Task: estimate the ML-HSE06 result for CsGaP₂ (space group Cmme).
Answer: birefringence 0.520

Q: What does ML-r2SCAN, of the electrons alone, at long wavelengths give for Rb2Zn3S4 (space group Ibam)?
A: The birefringence is 0.131.

Task: estimate the ML-r2SCAN result for Ag2MgSiSe2S2 (space group C2).
Answer: birefringence 0.092

Q: What does ML-HSE06 give for InCo2Cu2TePtO12 (space group P-1)?
A: The birefringence is 0.569.

Task: estimate the ML-r2SCANh, of the electrons alone, at long wavelengths result for Sc₂Al₄O₉ (space group C2/m).
Answer: birefringence 0.047

Task: estimate the ML-HSE06 result for Sr2CeS4 (space group Pbam).
Answer: birefringence 0.171

Q: What does ML-HSE06 give for SrB₅O₇F₃ (space group Cmc2₁)?
A: The birefringence is 0.075.

Q: What does ML-r2SCAN+U and HSE06 give for Fr₃(TeO₃)At (space group P3)?
A: The birefringence is 0.049.